Predictions of a model fitted to DFT for materials that may not exist:

compound & symmetry & method & remark & result \\
\hline
Mg6Ir5Pd & Cmmm & ML-r2SCAN & - & formation energy per atom -0.38 eV/atom \\
P63/mmc Hf(0001) on Fddd TiSi2(010) & - & ML-r²SCAN+rVV10 & this method failed a lab check & separation work 3.87 J m-2 \\
Zn5Ag6Te2Ru5 (010) surface & Pm & an ML model of the study of adsorption in HSE06+D4 (starting from r²SCAN's structures) & - & energy of adsorption of CO from the D4-corrected HSE06 hybrid functional -1.28 eV \\
a-Ag0.46Te0.36In0.18 & - & ML-r²SCAN+rVV10 & a learned potential made the glass & volumetric mass density 7.34 g/cm^3 \\
Os(0001) on Zr-ended Zr2SnC(0001) (211 MAX structure) & - & ML-r²SCAN+rVV10 & this method failed a lab check & ideal work of separation (W_sep) 5.34 J m-2 \\
Ag(111) on PtSi(111) (MnP structure) & - & ML-r²SCAN+rVV10 & this method failed a lab check & ideal work of separation (W_sep) 2.16 J m-2 \\
GaP1−xSbx (x = 0.8125)/CdS1−xSex (x = 0.5625), pseudomorphic on InP(110) & - & ML-HSE06 + SOC & this method failed a lab check & conduction-band offset (CdS0.4375Se0.5625 minus GaP0.1875Sb0.8125) -0.73 eV \\
Fe2Ga & Cmmm & ML-PBEsol & - & resistivity ρ at 300 K 14.1 μΩ·cm \\
cubic Al(100) on tetragonal CuInS2(101) & - & ML-r²SCAN+rVV10 & this method failed a lab check & separation work 1.08 J m-2 \\
(C6H8N4)F2 & C2/m & ML-HSE06 & - & estimated E_gap 4.62 eV \\
TiAl(101)/BaO-terminated BaZrO3(001) stack & - & ML-r²SCAN+rVV10 with HSE06 band edges & - & Schottky barrier height for electrons 0.71 eV \\
a-La0.44Si0.41Pb0.15Ox & - & ML-r²SCAN with HSE06's shift & a learned potential made the glass; this method failed a lab check & estimated optical gap E_opt from Tauc extrapolation 4.48 eV \\